Surrogate-model predictions

At the estimated r²SCAN+rVV10 level, Pm-3m VTc(110) on I-42d CuGaS2(110) (remark: this method failed a lab check: work of separation) shows a separation work of 2.6 J/m^2.